Estimated by a model fitted to DFT

We ran surrogate r2SCAN+rVV10 on MgAu(110) on InSb(110) (remark: this method failed a lab check: work of separation) and found that its ideal work of separation (W_sep) is 1.11 J m-2.
We ran surrogate r2SCAN+rVV10 on WSi₂(001) on KO(010) (remark: this method failed a lab check: work of separation) and found that its ideal work of separation (W_sep) is 2.23 J m-2.